Surrogate-model predictions

{"compound": "alpha-Al2O3", "space_group": "#167", "system": "K substitutional on Al paired with a Si substitutional on Al", "method": "ML-predicted HSE", "remark": "shallow levels aren't counted", "Ec − ε(1-/0) [eV]": 6.52}
{"compound": "wurtzite GaN", "space_group": "P63mc", "system": "O on N's site next to P on Ga's site", "method": "ML-predicted HSE", "binding energy (energy released on pairing) for EF at midgap [eV]": -1.45}
{"compound": "β-Ga2O3", "system": "Sc substitutional on Ga paired with a W substitutional on Ga", "method": "ML-predicted HSE", "binding energy (energy released on pairing) for (Sc_Ga-W_Ga)[1+] from Sc_Ga[0] + W_Ga[1+] [eV]": 0.04}
{"compound": "2H-MoS2", "space_group": "#194", "system": "Nb substitutional on Mo paired with a missing S atom", "method": "estimated HSE", "remark": "shallow levels aren't counted", "ε(2-/1-) − Ev [eV]": 1.34}
{"compound": "β-Si3N4", "system": "Pd_i migration, +1 charge state", "method": "surrogate HSE", "migration barrier [eV]": 0.28}
{"compound": "zincblende Si0.5Ge0.5", "system": "B substitutional on Ge paired with a H substitutional on Si, atomically ordered alloy", "method": "surrogate HSE", "remark": "shallow levels aren't counted", "ε(3-/2-) − Ev [eV]": 0.79}
{"compound": "monoclinic HfO2", "space_group": "#14", "system": "Be substitutional on Hf paired with a P substitutional on Hf", "method": "ML-HSE", "binding energy (energy released on pairing) for (Be_Hf-P_Hf)[5-] from Be_Hf[2-] + P_Hf[3-] [eV]": -0.48}
{"compound": "GeO2", "space_group": "P3121", "system": "B migration by the interstitial mechanism, α-quartz, charge -1", "method": "ML-predicted r²SCAN", "migration barrier [eV]": 2}
{"compound": "4H-SiC", "system": "O substitutional on C paired with the K interstitial", "method": "surrogate HSE", "binding energy (energy released on pairing) for EF at midgap [eV]": -0.28}
{"compound": "HfZrO4", "space_group": "Pc", "system": "F on O's site next to interstitial Li, an ordered alloy", "method": "estimated HSE", "binding energy (energy released on pairing) for (F_O-Li_i)[2-] from F_O[1-] + Li_i[1-] [eV]": 0.72}
{"compound": "orthorhombic YF3", "system": "Co_i migration, neutral", "method": "ML-predicted HSE", "migration barrier [eV]": 0.73}
{"compound": "h-BN", "system": "Ge substitutional on B paired with the Cl interstitial", "method": "ML-predicted HSE", "remark": "shallow levels aren't counted", "ε(1-/0) − Ev [eV]": 4.53}
{"compound": "bixbyite Sc2O3", "system": "As substitutional on Sc paired with an In substitutional on Sc", "method": "ML-predicted HSE", "remark": "shallow levels aren't counted", "ε(4-/2-) − Ev [eV]": 5.52}
{"compound": "anatase TiO2", "space_group": "I41/amd", "system": "Ag on Ti's site next to interstitial H", "method": "ML-HSE", "remark": "shallow levels aren't counted", "ε(2-/0) − Ev [eV]": 1.59}
{"compound": "quartz (SiO2)", "space_group": "#154", "system": "Ga substitutional on Si paired with a Nb substitutional on Si", "method": "estimated HSE", "binding energy (energy released on pairing) for EF at the CBM [eV]": -0.74}
{"compound": "A-type La2O3", "system": "F substitutional on O paired with a Sr substitutional on La", "method": "surrogate HSE", "binding energy (energy released on pairing) for EF at the CBM [eV]": 0.09}
{"compound": "cubic Y2O3", "system": "Cd substitutional on Y paired with a S substitutional on O", "method": "ML-estimated HSE", "remark": "shallow levels aren't counted", "ε(1-/1+) − Ev [eV]": 2.13}
{"compound": "diamond cubic Si", "space_group": "#227", "system": "S substitutional paired with the F interstitial", "method": "surrogate HSE", "binding energy (energy released on pairing) for EF at the CBM [eV]": 1.18}
{"compound": "wurtzite ZnO", "space_group": "P63mc", "system": "Na on Zn's site next to P on Zn's site", "method": "surrogate HSE", "binding energy (energy released on pairing) for neutral pair from neutral constituents [eV]": 3.34}
{"compound": "cubic GaSb", "system": "Ca substitutional on Ga paired with a Re substitutional on Ga", "method": "ML-estimated HSE", "remark": "shallow levels aren't counted", "ε(1-/0) − Ev [eV]": 0.49}
{"compound": "cubic diamond (C)", "system": "F substitutional paired with the K interstitial", "method": "ML-HSE", "binding energy (energy released on pairing) for neutral pair from neutral constituents [eV]": 5.35}
{"compound": "α-BeO", "system": "Ca substitutional on Be paired with an Y substitutional on Be", "method": "estimated HSE", "remark": "shallow levels aren't counted", "ε(3-/1-) − Ev [eV]": 9.2}
{"compound": "wurtzite AlN", "system": "Ni substitutional on Al paired with a Ti substitutional on Al", "method": "estimated HSE", "remark": "shallow levels aren't counted", "ε(1-/0) − Ev [eV]": 3.96}
{"compound": "baddeleyite (ZrO2)", "system": "Ba substitutional on Zr paired with a Ti substitutional on Zr", "method": "surrogate HSE", "remark": "shallow levels aren't counted", "ε(3-/2-) − Ev [eV]": 4.38}
{"compound": "CaF2", "space_group": "#225", "system": "Ga substitutional on F paired with a Sb substitutional on Ca", "method": "ML-predicted HSE", "binding energy (energy released on pairing) for EF at midgap [eV]": 1.76}
{"compound": "2H-WS2", "space_group": "#194", "system": "Cl substitutional on S paired with a Se substitutional on S", "method": "surrogate HSE", "binding energy (energy released on pairing) for neutral pair from neutral constituents [eV]": -0.04}
{"compound": "GaAs", "space_group": "F-43m", "system": "Bi migration by the interstitial mechanism, zinc-blende, charge +1", "method": "ML-r²SCAN", "migration barrier [eV]": 1.01}
{"compound": "zincblende InP", "system": "Li substitutional on In paired with a Nb substitutional on In", "method": "surrogate HSE", "remark": "shallow levels aren't counted", "ε(1-/0) − Ev [eV]": 1.28}
{"compound": "bixbyite In2O3", "space_group": "Ia-3", "system": "As on In's site next to interstitial Cu", "method": "ML-estimated HSE", "binding energy (energy released on pairing) for neutral pair from neutral constituents [eV]": 0.91}
{"compound": "Ge-I", "system": "As substitutional paired with a Te substitutional", "method": "ML-estimated HSE", "remark": "shallow levels aren't counted", "ε(1+/2+) − Ev [eV]": 0.21}
{"compound": "sinoite (Si2N2O)", "system": "B substitutional on Si paired with a Zn substitutional on Si", "method": "ML-predicted HSE", "remark": "shallow levels aren't counted", "ε(2-/1-) − Ev [eV]": 2.05}
{"compound": "HfSiO4", "space_group": "I41/amd", "system": "Mg on Si's site next to a vacancy of Si", "method": "estimated HSE", "binding energy (energy released on pairing) for (Mg_Si-V_Si)[3-] from Mg_Si[2-] + V_Si[1-] [eV]": -0.08}